Surrogate-model predictions

According to ML-r²SCAN+rVV10, the Li(111) [Im$\bar{3}$m]/LaGa$_{2}$(0001) [P6/mmm] interface has a work of interfacial separation of 2.2 J m⁻². At the ML-r²SCAN+rVV10 level, the Zr$_{5}$Ge$_{3}$(0001) [P6$_{3}$/mcm]/Ta$_{4}$AlC$_{3}$(0001) [P6$_{3}$/mmc] interface shows a work of interfacial separation of 4 J m⁻².